a-Al17Si83 was studied in ML-r²SCAN (remark: a learned potential made the glass), where its density equals 3.56 g/cm^3.
Within an ML model of a dielectric-dependent hybrid + SOC, the interface of CaSnO3 with NaSbO3, (001) orientation, at the in-plane lattice constant of KTaO3 (remark: this method failed a lab check) is found to have a VBO (first layer − the second layer) of -0.13 eV.
S_i in NaScS2 [R-3m] was studied in ML-r²SCAN with HSE06 band edges (remark: further charges may be stable), where its (+/0) thermodynamic transition level above the valence band edge equals 0.42 eV.
Within an ML model of a dielectric-dependent hybrid + SOC, the interface of β-AlInxGa1−xO3 (x = 0.5) with β-AlxIn1−xGaO3 (x = 0.5), (010) orientation, at the in-plane lattice constant of β-Ga2O3 (remark: this method failed a lab check) is found to have a VBO (first layer − the second layer) of -0.25 eV.